Output of a DFT surrogate for known or invented materials.

Calculations on a Lu3Cd3Sn7Ir9(110) slab (space group P-4m2, No. 115) with ML-r²SCAN yield a work function of 4.22 eV.
With ML-r2SCAN+rVV10, we obtain for NaTlTe2 (space group R-3m) a plasma frequency ωp of 2.58 eV.
Calculations on the H_i defect in Zn2TiO4 (space group Imma, No. 74) with an ML model of the study of a defect (r2SCAN, against HSE06's band edges, with one trapped carrier's self-interaction removed) (remark: further charges may be stable) yield a formation energy of the defect with the Fermi level at mid-gap, under growth conditions that favour it of 0.18 eV.
Calculations on Cs2SiSe4 (space group C2/m) with ML-HSE yield an estimated band gap of 2.87 eV.
Calculations on crystalline Pt3YO4/amorphous ZrO2 with ML-r²SCAN (remark: a learned potential made the glass; this method failed a lab check) yield an effective workfunction Φ_eff of 4.42 eV.
Calculations on Mn on Y's site in BaYAgSe3 (space group Cmcm) (in the growth that favours it most) with ML-r2SCAN+rVV10 with HSE06 band edges (remark: further charges may be stable) yield a defect formation energy E^f for a mid-gap Fermi level of 0.35 eV.
Calculations on single-layer GaTe/Mg(0001) with ML-r2SCAN+rVV10 with HSE06 band edges (remark: this method failed a lab check) yield an n-type barrier height of 0.44 eV.
Calculations on a Hf2CuAuGa2(11-20) slab (space group P3m1, No. 156) with ML-RPBE yield an E_ads of CO (RPBE) of -1.65 eV.